Estimated by a model fitted to DFT

Task: estimate the ML-estimated r2SCAN+rVV10 result for Pm-3m TbMg(100) on Pm-3m TiRu(111).
Answer: work of separation per unit area 3.64 J/m2

Q: What does ML-estimated r2SCAN+rVV10 give for vanadium (110) on top of dimolybdenum nitride (001)?
A: The work of separation per unit area is 4.97 J/m2.

Task: estimate the ML-estimated r2SCAN+rVV10 result for NbPd₃ (101) on top of Ta₂Se (001).
Answer: work of separation per unit area 1.87 J/m2

Q: What does ML-estimated r2SCAN+rVV10 give for Ba₄As₂O (001) on top of Sr₂ZnN₂ (001)?
A: The work of separation per unit area is 0.66 J/m2.

Q: What does ML-estimated r2SCAN+rVV10 give for indium phosphide (110) on top of rubidium auride (100)?
A: The work of separation per unit area is 0.95 J/m2.

Task: estimate the ML-estimated r2SCAN+rVV10 result for Ag₃Sn (100) on top of CsS (010) (remark: this method failed a lab check: work of separation).
Answer: work of separation per unit area 0.48 J/m2

Q: What does ML-estimated r2SCAN+rVV10 give for the rhenium (0001)/zirconium disilicide (001) (C49 type) interface (remark: this method has passed no lab check, and failed one on pairs that react)?
A: The interface separation energy is 4.11 J/m2.

Task: estimate the ML-estimated r2SCAN+rVV10 result for zirconium monogermanide (001) on top of Ni₃Sn₄ (100).
Answer: work of separation per unit area 2.65 J/m2

Q: What does ML-estimated r2SCAN+rVV10 give for the iron (110)/TiAl-terminated Ti₃AlC (001) (antiperovskite type) interface (remark: this method has passed no lab check, and failed one on pairs that react)?
A: The interface separation energy is 3.77 J/m2.

Task: estimate the ML-estimated r2SCAN+rVV10 result for the calcium (001)/magnesium gallate (001) (spinel type) interface (remark: this method failed a lab check: a work of adhesion's change between two substrates).
Answer: interface separation energy 1.3 J/m2

Q: What does ML-estimated r2SCAN+rVV10 give for Fm-3m Pt(111) on C2/m NbTe2(20-1)?
A: The work of separation per unit area is 1.65 J/m2.

Task: estimate the ML-estimated r2SCAN+rVV10 result for LuNiSb (110) on top of cubic germanium telluride (110).
Answer: work of separation per unit area 1.88 J/m2

Q: What does ML-estimated r2SCAN+rVV10 give for PrCd (110) on top of MgPd (111)?
A: The work of separation per unit area is 2.48 J/m2.

Q: What does ML-estimated r2SCAN+rVV10 give for I4mm Pb2ZrTiO6(110) [perovskite (100)] on R-3m LiCoO2(10-14)?
A: The work of separation per unit area is 2.29 J/m2.

Task: estimate the ML-estimated r2SCAN+rVV10 result for TaNi₃ (010) on top of TmNiSb (110) (remark: this method failed a lab check: work of separation).
Answer: work of separation per unit area 3.35 J/m2

Q: What does ML-estimated r2SCAN+rVV10 give for Fm-3m LaMg3(100) on P-421m BaTe3(001) (remark: this method failed a lab check: work of separation)?
A: The work of separation per unit area is 1.99 J/m2.